Surrogate-model predictions for real and hypothetical materials (not simulated directly).

Calculations on the AlSb0.375As0.625–GaP0.1875As0.8125 heterointerface on InP(110) with ML-HSE06 with spin–orbit coupling (remark: this method failed a lab check) yield a hole barrier from the first layer into the second of -0.19 eV.
With ML-r2SCAN with HSE06 band edges, we obtain for Be on Cu's site in Cu2BeGeS4 [I-42m] (in the growth that favours it most) (remark: further charges may be stable) a formation energy with Fermi level in mid gap of 0.72 eV.
With an ML model of a learned potential, we obtain for amorphous Ge0.68Sr0.32Ox a density of 3.90 g/cm³.
With ML-DFT-r2SCAN, we obtain for a single bismuth impurity atom in Hf [P63/mmc] a heat of solution from its element of -0.21 eV.
With ML-r2SCAN+rVV10, we obtain for amorphous Hf90La5Mg5 oxide (remark: a learned potential made the glass) a Young's modulus of 145 GPa.
Calculations on K8Mn3CdCl16 [C2/m] with ML-DFT-r2SCAN yield an electronic permittivity by r2SCAN of 2.63.
Calculations on the (111) face of La2FeNi6 [C2/m] with ML-DFT-r2SCAN yield a work function of 3.05 eV.
With ML-DFT-HSE06, we obtain for the (100) surface of C11H15N3OS [P-1] (from the bulk band edges) an ionization energy of 5.71 eV.
With ML-DFT-HSE06, we obtain for amorphous Sb–Te (29 at.% Sb and 71 at.% Te) (remark: a learned potential made the glass) an estimated gap without tail states of 1.10 eV.
Calculations on Y5RuRh4H30 [C2/m] with ML-DFT-r2SCAN yield an estimated band gap of 0.00 eV.
Calculations on Na3AlIn4SeS8 [P213] with ML-r2SCAN+rVV10 yield a mean electron mass of 0.29 m_e.
With ML-r2SCAN with hybrid band edges, we obtain for a-Sc0.9La0.1O1.5 on top of GaN (remark: a learned potential made the glass; this method failed a lab check) an electron barrier of 1.71 eV.